Values estimated by a neural network for real and hypothetical materials:

ML-r2SCAN with HSE06's shift gives amorphous Si0.67Sc0.33O0.92N0.61 (remark: a learned potential made the glass; this method failed a lab check) a predicted band gap energy by the Tauc method of 4.52 eV.
ML-r2SCAN with HSE06's shift predicts that amorphous Al0.64Si0.36O0.53N0.77 (remark: a learned potential made the glass; this method failed a lab check) has a predicted band gap energy by the Tauc method of 4.65 eV.
ML-DFT-r2SCAN gives Ga2ZrF6 (Pnnm) a predicted band gap of 3.63 eV.
ML-DFT-HSE06 gives Pb2CeHfSe6 (P2_1/c) a predicted band gap of 1.36 eV.
ML-DFT-r2SCAN gives La4Cu3Au (Pmm2) a G-modulus of 11.6 GPa.
ML-r2SCAN+rVV10 predicts that a cubic CdSe (111)A/B (01-12) stack (remark: this method failed a lab check) has a work of separation (WoS) of 1.70 J m⁻².
ML-r2SCAN+rVV10 predicts that a neutral Te vacancy in zirconium tritelluride (P2_1/m) (Te-rich growth conditions) has an E_f of 0.66 eV.
ML-DFT-r2SCAN gives C24H22CuN4O8(001) surface (P-1) an E_vac − E_VBM of 5.35 eV.
ML-DFT-r2SCAN predicts that Sc4HfP5(010) surface (Immm) has an E_vac − E_F of 3.96 eV.
ML-DFT-r2SCAN predicts that K3Ta4CrOsO17 (P-1) has a predicted band gap of 0.71 eV.
an ML model of a learned potential predicts that amorphous Al60Ti26Mg7Si7 oxide has a ρ of 3.26 g/cm3.
ML-r2SCAN+U gives NiCl(PO4)2 (R3) an electron effective mass of 8.1 mₑ.